At the ML-r²SCAN level, amorphous Hf0.71Si0.23Zr0.06O2 (remark: a learned potential made the glass) shows a static dielectric constant of 15.
At the ML-HSE06 + spin-orbit coupling level, an In0.4375Ga0.5625As0.9375P0.0625/GaAs heterostructure, strained to InP (001) (remark: this method failed a lab check) shows a conduction band offset (second layer relative to the first layer) of 0.2 eV.
At the ML-HSE level, Dy2Li9N5 in P-1 (remark: 4f levels left out) shows an estimated band gap of 2.6 eV.
According to ML-r²SCAN, the (11-20) surface of ZnBCN3 in P63/m has an ionization energy of 5.8 eV.
At the ML-r²SCAN level, Lu17O36Si6Tc(001) in P1 shows a surface energy of 1.3 J m⁻².
At the ML-RPBE level, the (110) surface of Rh2MnGe in Fm-3m shows a RPBE-calculated nitrogen adsorption energy ΔE_N* of 0.3 eV.
According to ML-r²SCAN+rVV10, Cl6Fr2LaLi in Cmc21 has a hole effective mass of 5 m_e.
At the ML model of a dielectric-dependent hybrid + spin-orbit coupling level, a BaxSr1−xTiO3 (x = 0.5)/SrTixGe1−xO3 (x = 0.75) heterostructure, strained to LSAT (001) (remark: this method failed a lab check) shows a conduction band offset (second layer relative to the first layer) of 0.2 eV.
At the ML-r²SCAN level, amorphous B42Fe37Ni18Zr3 (remark: a learned potential made the glass; the modulus is about 15% above a fully relaxed glass's) shows an E of 208 GPa.
According to ML-r²SCAN with HSE06 band edges, a N dopant on a Se site (N(Se)) in Cu3OPSe3 in Cm (under the most favorable growth conditions for the defect) (remark: further charges may be stable) has a formation energy ΔE_f with the Fermi level at the center of the bandgap of 1.9 eV.
At the ML-r²SCAN+rVV10 level, GaTb3Te2 in C2/m shows a shear elastic modulus of 36 GPa.
At the ML-r²SCAN level, amorphous PbO-Nb2O5-ZrO2 (37.1 mol% ZrO2 and 19.8 mol% Nb2O5, balance PbO) (remark: a learned potential made the glass) shows a static dielectric constant of 23.